Rough figures, taken from calculations and perturbed at random.

If you need the shift of the electron barrier for substitutional C on Si site 1 (6 Ti and 2 Si neighbors) in the film of the amorphous Ti0.50Si0.50/Si contact (sample 11), approximate r²SCAN (Ansatz, unrelaxed) gives about 0.04 eV.
In the case of 1L-PbI2 in contact with Cu(110), the unrelaxed work of separation from approximate r²SCAN+rVV10 is 0.2 J/m².
We report the approximate HSE transition level below conduction band (0/-2) for the Sr–S complex (Sr_Hf–S_O) in monoclinic hafnium(IV) oxide (P21/c, No. 14) as about 3.28 eV.
Density functional theory with approximate r²SCAN+rVV10 with HSE06 band edges puts the conduction offset (film less substrate) for Pbam PbZrO3(001) on I-42d ZnSnAs2(100) at about 0.68 eV.
In approximate HSE, the transition level above valence band (+1/0) associated with the F–C complex (F_i–C_O) in α-quartz silicon(IV) oxide (P3221, No. 154) (remark: C_O–F_i can rearrange into a lower defect) is 2.4 eV.
The binding energy (positive if they attract) (between neutral defects) that approximate HSE assigns to the Na–Pt complex (Na_i–Pt_Si) in elemental silicon (Si) is 0.90 eV.
As for the vacancy–W complex (V_O–W_Hf) in monoclinic hafnium zirconate (HfZrO4) (Pc, No. 7, an ordered alloy), the transition level above valence band (0/-2) with approximate r²SCAN comes out at 3.75 eV.
What does approximate r²SCAN+rVV10 with HSE06 band edges give for the valence offset (film less substrate) of orthorhombic Sb2Se3(100)/orthorhombic Sr3As4(110)? about -0.49 eV.
Approximate r²SCAN predicts the segregation energy at the deepest site for La in Au at 750 K to be -1.4 eV.
System: a bilayer with HfSe2 on top of W0.5Mo0.5Te2 (remark: this method failed a lab check: barrier for holes); functional: approximate r²SCAN+rVV10 with HSE06 band edges; hole barrier from the lower sheet into the upper: about 0.63 eV.
Within the approximate r²SCAN approximation, the migration barrier (along [1 0 1]) for interstitial Sn diffusion in monoclinic zirconium(IV) oxide (P21/c, No. 14, q = +4) takes the value 2.3 eV.
